We used a machine-learned model to estimate what the named method would give for every value below; these are not calculations or measurements. Some random noise has been added.

The surrogate HSE06 number for the binding energy of the complex for neutral pair from neutral constituents (positive means attraction) of Cr on Ti's site next to Si on Ti's site in rutile TiO2 (P42/mnm) is about 0.7 eV.
The entry for S at an interstitial site neighboring a Bi-for-O substitution (S_i–Bi_O) in θ-Al2O3 (C2/m, No. 12) records the surrogate HSE06 binding energy (positive if bound) for neutral defects as about 0.74 eV.
Density functional theory with surrogate HSE06 puts the E_bind for neutral defects (positive if bound) for the silicon–palladium complex (Si_{Ce}–Pd_{i}) in ceria (CeO2) (Fm-3m) at 3.0 eV.
For reference, the surrogate HSE06 pair binding energy for neutral defects (positive if bound) for a calcium vacancy complexed with the manganese interstitial in CaF2 (Fm-3m, No. 225) is 10.0 eV.
When a bismuth-on-carbon substitution paired with a chromium-on-silicon substitution in zinc-blende silicon carbide is treated with surrogate HSE06, the complex binding energy (neutral pair from neutral constituents, > 0 is attractive) is about 2.7 eV.
Estimated defect-pair binding energy for one Mo atom adsorbed on the sheet with a single Ti atom replacing W as its nearest neighbour in monolayer WSe$_{2}$ (remark: all defects neutral) (surrogate HSE06): about 2.31 eV.
When O-site Te complexed with interstitial Nb in anatase titanium(IV) oxide is treated with surrogate HSE06, the pairing energy (energy released on pairing) for neutral defects is 0.9 eV.
With exchange and correlation described by surrogate HSE06, the pairing energy (positive means attraction) for neutral pair from neutral constituents for an iron–zirconium defect pair (Fe_Mo–Zr_i) in 2H-molybdenum disulphide is 1.8 eV.
Our surrogate HSE06 estimate of the E<sub>bind</sub> for neutral defects (positive if bound) for the (Ti<sub>i</sub>–Cl<sub>C</sub>) defect complex in 4H-SiC is 1.0 eV.
Q: What is the surrogate HSE06 binding energy (positive if they attract) (between neutral defects) for an interstitial Au atom adjacent to Cr on the B site (Auᵢ–Cr(B)) in BN (F4̄3m)? A: 2.5 eV.
Surrogate HSE06 | a defect pair of a Co interstitial defect and a Bi substitutional on Hf in m-hafnium dioxide | binding energy of the complex (isolated defects minus complex) for neutral pair from neutral constituents | about 1.51 eV
Density functional theory with surrogate HSE06 puts the binding energy (neutral pair from neutral constituents, > 0 is attractive) for the complex formed by an interstitial Cr atom and an interstitial Cr atom in theta-alumina at 2.9 eV.
The E_b (> 0 is attractive) for neutral defects obtained with surrogate HSE06 for interstitial Sc next to interstitial W in wurtzite GaN (P63mc) is about 1.6 eV.
